Surrogate-model predictions

the Cmcm Nb<sub>2</sub>B<sub>3</sub>(010)/P2<sub>1</sub>/m MoTe<sub>2</sub>(001) interface was studied in ML-r²SCAN+rVV10, where its interfacial work of separation equals 1.8 J/m2.